Crystal, Symmetry, System, Method, Result
Y12Th2Co15Si12Os9, P1, "paired Co-on-Os and Os-on-Co antisites, charge: 0", ML-r²SCAN, antisite pair formation energy (nearby sites) -0.24 eV
Sc2Pd7Au3, P-62m, "neutral gold vacancy, μ_Au at the Au-rich limit", ML-r²SCAN, formation energy 1.22 eV